Output of a DFT surrogate for real and hypothetical materials (not simulated directly)

Calculations on the Cd<sub>x</sub>Mg<sub>1−x</sub>Te (x = 0.0625)/Hg<sub>0.375</sub>Cd<sub>0.625</sub>Se<sub>0.5625</sub>Te<sub>0.4375</sub> heterojunction, (001) orientation, at the in-plane lattice constant of Cd<sub>0.1875</sub>Mg<sub>0.8125</sub>Te with ML-HSE06 with spin–orbit coupling (remark: this method failed a lab check) yield a conduction-band offset (Hg<sub>0.375</sub>Cd<sub>0.625</sub>Se<sub>0.5625</sub>Te<sub>0.4375</sub> minus Cd<sub>0.0625</sub>Mg<sub>0.9375</sub>Te) of -1.58 eV. Calculations on the In<sub>0.3125</sub>Ga<sub>0.6875</sub>As<sub>0.375</sub>Sb<sub>0.625</sub>/In<sub>x</sub>Al<sub>1−x</sub>P (x = 0.875) heterojunction, (001) orientation, at the in-plane lattice constant of InAs with ML-HSE06 with spin–orbit coupling (remark: this method failed a lab check) yield a conduction-band offset (In<sub>0.875</sub>Al<sub>0.125</sub>P minus In<sub>0.3125</sub>Ga<sub>0.6875</sub>As<sub>0.375</sub>Sb<sub>0.625</sub>) of 0.15 eV. With ML-HSE06 with spin–orbit coupling, we obtain for the gallium antimonide/In<sub>x</sub>Al<sub>1−x</sub>As (x = 0.375) heterojunction, (110) orientation, at the in-plane lattice constant of AlAs<sub>0.375</sub>Sb<sub>0.625</sub> (remark: this method failed a lab check) a conduction-band offset (In<sub>0.375</sub>Al<sub>0.625</sub>As minus GaSb) of -0.30 eV. Calculations on the GaAs<sub>1−x</sub>Sb<sub>x</sub> (x = 0.8125)/In<sub>0.625</sub>Al<sub>0.375</sub>As<sub>0.4375</sub>P<sub>0.5625</sub> heterojunction, (001) orientation, at the in-plane lattice constant of InAs with ML-HSE06 with spin–orbit coupling (remark: this method failed a lab check) yield a conduction-band offset (In<sub>0.625</sub>Al<sub>0.375</sub>As<sub>0.4375</sub>P<sub>0.5625</sub> minus GaAs<sub>0.1875</sub>Sb<sub>0.8125</sub>) of 0.02 eV.